## ZnInGaO2S2 in C2
ML-r2SCAN results
phonon contribution to the Helmholtz free energy (T = 100 K): 48 meV/atom

## LiCsSe in P4/nmm, no. 129
ML-r2SCAN results
elastic constant C12: 11 GPa

## Al9MgSc2 in P4/mmm, no. 123
ML-r2SCAN results
product of bulk resistivity and mean free path (ρ0λ) along the optimal axis: 12 ×10⁻¹⁶ Ω m²

## SnInSr2 in P21/m, no. 11
ML-r2SCAN results
modulus of elasticity: 56 GPa

## CuNa4TeO6 in P-1, no. 2
ML-r2SCAN results
transverse speed of sound: 3.3 km/s

## Ir2CaO4 in C2/m, no. 12, (100) surface
ML-r2SCAN+rVV10 results
estimated electronic band gap of the surface: 0.7 eV

## In2AlAs3 in P-62m, no. 189
ML-r2SCAN results
maximum piezoelectric strain constant in shear: 1.3 pC/N

## V3TiO9 in Cc, no. 9
ML-HSE06 results
estimated min. direct gap: 1.7 eV